Machine-learning estimates, not calculations

A complex of a hafnium vacancy defect and an yttrium substitutional on zirconium in HZO (Pc) (an ordered alloy) was studied in ML-predicted HSE06, where its binding energy (positive if they attract) (between neutral defects) equals 0.95 eV. Within estimated HSE06, a complex of a niobium substitutional on gallium and a beryllium substitutional on gallium in beta-gallium(III) oxide (C2/m) is found to have a binding energy (positive if they attract) (Be_Ga(-1) + Nb_Ga(+1) → Be_Ga–Nb_Ga(0)) of 0.61 eV. Within ML-HSE06, a complex of a hafnium substitutional on zirconium and a calcium substitutional on zirconium in monoclinic zirconium dioxide (P2$_{1}$/c) (remark: shallow levels aren't counted) is found to have a transition level above valence band (0/-2) of 1.26 eV. Ti migration by the interstitial mechanism in ZnS (F-43m) (zinc-blende, charge +3) was studied in ML-r2SCAN, where its migration barrier equals 1.49 eV.